Task: estimate the ML-r2SCAN with HSE06 band edges result for neodymium on the tantalum site in lithium orthotantalate (C2/c) (in the growth that favours it most) (remark: further charges may be stable).
Answer: formation energy with Fermi level at valence band top (charge 0) 4.57 eV